ML-r2SCAN meta-GGA gives amorphous Si76Ba16Cu8 oxide (remark: a learned potential made the glass) a low-frequency dielectric constant of 6.3.

ML-r2SCAN meta-GGA predicts that amorphous Si0.68Ca0.32O1.201N0.319 (remark: a learned potential made the glass) has a low-frequency dielectric constant of 8.

ML-r2SCAN meta-GGA predicts that amorphous Hf94N6 at 2.297 g/cm³ (remark: a learned potential made the glass) has a low-frequency dielectric constant of 17.

ML-r2SCAN meta-GGA gives amorphous (TiO2)0.852(Al2O3)0.093(BaO)0.055 (remark: a learned potential made the glass) a low-frequency dielectric constant of 25.

ML-r2SCAN meta-GGA predicts that amorphous (TiO2)0.61(Bi2O3)0.177(SiO2)0.171(Nb2O5)0.043 (remark: a learned potential made the glass) has a low-frequency dielectric constant of 24.

ML-r2SCAN meta-GGA predicts that amorphous Al46Cu27N27 (at.%, density 1.638 g/cm³) (remark: a learned potential made the glass) has a low-frequency dielectric constant of 10.

ML-r2SCAN meta-GGA predicts that amorphous Si76C10N14 (at.%, density 2.320 g/cm³) (remark: a learned potential made the glass) has a low-frequency dielectric constant of 16.

ML-r2SCAN meta-GGA predicts that amorphous (SiO2)0.719(MgO)0.24(Y2O3)0.021(B2O3)0.021 (remark: a learned potential made the glass) has a low-frequency dielectric constant of 5.6.

ML-r2SCAN meta-GGA gives a-Hf-Zr-O-N (cation ratio Hf:Zr = 87:13, N/(N+O) = 0.1) (remark: a learned potential made the glass) a low-frequency dielectric constant of 21.

ML-r2SCAN meta-GGA gives amorphous B57Ca24Si19 oxide (remark: a learned potential made the glass) a low-frequency dielectric constant of 6.2.

ML-r2SCAN meta-GGA gives amorphous Ge17Si17Sb17Te49 (at.%) (remark: a learned potential made the glass) a low-frequency dielectric constant of 22.

ML-r2SCAN meta-GGA predicts that amorphous (SiO2)0.54(TiO2)0.46 (remark: a learned potential made the glass) has a low-frequency dielectric constant of 9.

ML-r2SCAN meta-GGA gives amorphous Cu25B22C13H40 (at.%, density 2.335 g/cm³) (remark: a learned potential made the glass) a low-frequency dielectric constant of 12.

ML-r2SCAN meta-GGA gives amorphous Ga29Ge37As34 (at.%) (remark: a learned potential made the glass) a low-frequency dielectric constant of 20.

ML-r2SCAN meta-GGA gives amorphous (Bi2O3)0.869(SnO2)0.131 (remark: a learned potential made the glass) a low-frequency dielectric constant of 25.

ML-r2SCAN meta-GGA predicts that amorphous Al65Zr35 oxide (remark: a learned potential made the glass) has a low-frequency dielectric constant of 14.